Calculated results with some random noise added

## GaN, V_{Ga}-mediated Hf_{Ga} diffusion, charge state -2
approximate r²SCAN results
migration barrier within the (0 0 1) plane: 2.05 eV

## monoclinic HfO₂ (P2₁/c), Cuᵢ center
approximate HSE06 results
trap level E_t − E_v (-/+): 4.92 eV

## InGaZnO4 (P2/m), Al on Ga's site next to a vacancy of O, an ordered alloy
approximate HSE06 results
trap level E_t − E_v (0/2+): 2.59 eV

## α-quartz SiO2 (P3221), Al on Si's site next to Ge on Si's site
approximate HSE06 results
binding energy of the complex (Al_{Si}× + Ge_{Si}× → (Al_{Si}–Ge_{Si})×, positive means attraction): -0.22 eV

## wurtzite AlN (P63mc), Ga on Al's site next to Ge on Al's site
approximate HSE06 results
trap level E_t − E_v (-/+): 5.18 eV

## monoclinic ZrO₂, nearest-neighbor Sr_{Zr}–C_{O} pair
approximate HSE06 results
remark: C_O–Sr_Zr(+4) is lower with its parts further apart; the host may rearrange around C_O–Sr_Zr(+4); C_O–Sr_Zr(+4) may not be converged
trap level E_t − E_v (2+/4+): 2.41 eV

## Si, nearest-neighbor Liᵢ–C_{Si} pair
approximate HSE06 results
binding energy of the complex (Fermi energy at the conduction band edge, positive means attraction): -0.15 eV

## alpha-Al₂O₃ (R3̄c), nearest-neighbor Ti_{Al}–C_{O} pair
approximate HSE06 results
binding energy of the complex (neutral defects, positive means attraction): 1.74 eV